formula; space group; functional; result
ZnInAsTe (12-32); R3m, no. 160; ML-RPBE; RPBE ΔE_ads(*Cl) -0.3 eV
Fe3Se8 (2-1-16); R-3, no. 148; ML-r²SCAN; E_ads(F) from r2SCAN 0.3 eV
LaFe2SiN (112); Cmcm, no. 63; ML-RPBE; RPBE ΔE_ads(*C) 1.7 eV
CdTe (100); F-43m, no. 216; an ML model of the study of adsorption in HSE06+D4 (starting from r²SCAN's structures); ΔE_ads of H (HSE06-D4) 1.5 eV
ScHf5As (001); P4/mmm, no. 123; ML-RPBE; RPBE ΔE_ads(*H) -0.8 eV
HgAl2SiAs4 (010); Pc, no. 7; an ML model of the study of adsorption in HSE06+D4 (starting from r²SCAN's structures); ΔE_ads of H (HSE06-D4) 0.4 eV
Mo23In6 (110); Fm-3m, no. 225; ML-r²SCAN; E_ads(O) from r2SCAN -1.9 eV
WSi (001); P4/nmm, no. 129; ML-RPBE; RPBE ΔE_ads(*C) 1.8 eV